Machine-learning estimates, not calculations

* 4H-SiC (space group P63mc), Au on C's site next to interstitial Ni: estimated HSE06 hybrid DFT Eb (> 0 is attractive) for neutral pair from neutral constituents 1.42 eV